Neural-network predictions for real and hypothetical materials

ML-r2SCAN meta-GGA run on Cs16K2O17Ti4 (P-1) finished: estimated band gap = 2.71 eV
ML-DD-RSH-CAM run on BiNbPd (F-43m), H_{i} defect (remark: further charges may be stable) finished: transition level above valence band (0/-1) = 0.55 eV
ML-r²SCAN+rVV10 with HSE06 band edges run on Re(0001) on top of CeO2(111) finished: electron barrier = 0.75 eV
an ML model of a dielectric-dependent hybrid + spin-orbit coupling run on Ca0.5Sr0.5SnO3/Y0.5La0.5ScO3, (001) orientation, at the in-plane lattice constant of PbSnO3 (remark: this method failed a lab check) finished: electron barrier from the first layer into the second = 2.52 eV
ML-r²SCAN+rVV10 run on BiCdCl6In (P-31c) finished: electron effective mass = 0.93 m_e
ML-DFT (PBEsol) run on As4Ca2Co3Ni4Sb (Pm) finished: resistivity at 300 K = 51 μΩ cm
ML-r²SCAN+rVV10 run on Dy2HfS5 (Pnma), 300 K finished: isotopically pure lattice thermal conductivity = 3.5 W/(m K)
ML-HSE06 hybrid DFT run on Al2Ba9Cd6O30Ti6 (P-31m) finished: estimated band gap = 3.99 eV
ML-r2SCAN meta-GGA run on hafnium phosphide (P6_3/mmc) finished: plasma energy in r2SCAN = 3.19 eV
ML-HSE06 hybrid DFT run on Mg2AlSnSe4 (P-3m1), neutral Se vacancy, Se-rich finished: formation energy = 2.86 eV
ML-HSE06 hybrid DFT run on EuMn4Co3P13 (Im-3) finished: estimated band gap = 0.00 eV
ML-r2SCAN meta-GGA run on a-SiO2/a-HfO2 heterostructure with a ternary oxide interlayer of 75 cation% Gd and 25 cation% U (remark: a learned potential made the glass; this method failed a lab check; the HfO2 is largely crystalline) finished: threshold shift = -0.306 V
ML-r²SCAN+rVV10 run on C20H28N6O6S2 (P-1) finished: estimated band gap = 2.91 eV
ML-r²SCAN+rVV10 run on C9H8BrN3O (P-1) finished: hole mass = 7.1 m_e
ML-r2SCAN meta-GGA run on Ti4CuO2 (P63/mmc), Ti and Cu on each other's sites, charge: 0 finished: energy to exchange two nearby atoms = 2.15 eV
ML-r2SCAN meta-GGA run on Ca3Pt3Sr (Cmcm) finished: plasma frequency = 2.80 eV